Calculated results with some random noise added

## silicon, interstitial C and one H atom in an interstitial position on neighbouring sites
approximate HSE06 results
neutral binding energy: 2.34 eV

## Hf0.5Zr0.5O2 in hafnia's polar orthorhombic form, with Hf and Zr in alternate (001) planes, Sr substituting for Hf directly beside the Al_Zr substitutional defect
approximate HSE06 results
energy lowering upon pairing, Al_Zr(-1) + Sr_Hf(-2) → Al_Zr–Sr_Hf(-3): 0.01 eV

## o-HfO2 (Pca21), nearest-neighbor pair of N substituting for O and C in place of one O atom
approximate HSE06 results
transition level above valence band (0/-1): 3.84 eV

## 4H-SiC (P63mc), Si_C-C_i pair
approximate HSE06 results
remark: at or just beyond a band edge in HSE06
transition level above valence band (0/-2): 3.38 eV